Estimates, from a fitted model

For each compound: ML-estimated fundamental gap [eV]; ML-estimated Debye temperature [kelvins]; ML-estimated melting point T_m [kelvin]; ML-estimated Young's modulus [GPa]; ML-estimated total thermal conductivity [W m⁻¹ K⁻¹]
Be0.7Mg0.3O, 9.01, 1040, 2212, 306, 31.8
ZrTe<sub>1.4</sub>O<sub>0.6</sub>, 0.72, 209, 1641, 59, 2.68
Tl<sub>2</sub>Li<sub>3</sub>Ta<sub>3</sub>O<sub>12</sub>, 3.41, 372, 1469, 150, 2.28
RbAu<sub>0.3</sub>Bi<sub>0.7</sub>Cl<sub>4</sub>, 2.04, 130, 630, 16.9, 0.454
MnTeO4, 2.52, 431, 1370, 139, 6.2
CaAgSe<sub>2</sub>Cl<sub>5</sub>, 2.77, 160, 551, 20.7, 0.55
Na<sub>0.47</sub>Cu<sub>0.03</sub>GePb<sub>1.75</sub>S<sub>4</sub>, 1.95, 197, 1015, 40.4, 0.62
C<sub>20</sub>H<sub>20</sub>Tl<sub>4</sub>Si, 2.65, 203, 484, 13.5, 1.84